* BaMg5Bi4 [P-3m1], Sn on Bi's site, in the growth that favours it most: ML-r2SCAN+rVV10 with HSE06 band edges (remark: further charges may be stable) formation energy for E$_{F}$ in the middle of the band gap 0.3 eV
* Ba$_{2}$PbMnO$_{6}$ [#38]: ML-r2SCAN, averaged at 300 K, over all directions average hole effective mass 1.5 m₀
* Co4Ni3 [R-3m], (10-17) surface: ML-r2SCAN r2SCAN-calculated adsorption energy E$_{ads}$ for NH$_{3}$ -0.9 eV
* Be$_{4}$Fe$_{3}$CuO$_{8}$ [#33]: ML-r2SCAN+U ΔH$_{f}$ -2.2 eV/atom
* Zn$_{2}$BO$_{2}$(BO$_{3}$) [#1], temperature: 300: ML-r2SCAN isotropic average of the lattice thermal conductivity tensor at room temperature without isotopic disorder (phonon Boltzmann equation, r2SCAN meta-GGA) 6 W/m-K
* La$_{2}$CoOsAl$_{4}$ [#11]: ML-r2SCAN ΔH$_{f}$ -0.5 eV/atom
* Ba4YRu3O12 [Cm], (11-1) surface: ML-r2SCAN ionization potential 2.8 eV
* Ti$_{5}$MoC$_{4}$ (001) surface [#12]: ML-r2SCAN work function Φ 3.3 eV
* AlGaP (6.25% Al)/GaAsP (50% P), (001) orientation, at the in-plane lattice constant of Al$_{0.5}$Ga$_{0.5}$P: ML-HSE06+SOC (remark: this method failed a lab check) E$_{v}$(Al$_{0.0625}$Ga$_{0.9375}$P) - E$_{v}$(GaAs$_{0.5}$P$_{0.5}$) -0.4 eV
* Sr$_{2}$TeCl$_{2}$ [#164]: ML-r2SCAN and r2SCAN+rVV10 high-frequency dielectric constant 3.7
* bilayer BiS$_{2}$O$_{5}$(OH): ML-r2SCAN+rVV10 (remark: this method failed a lab check) reversible work of separation per unit interface area 0.32 J/m^2
* MgCu$_{5}$Al$_{7}$ [#44]: ML-r2SCAN shear modulus μ 63 GPa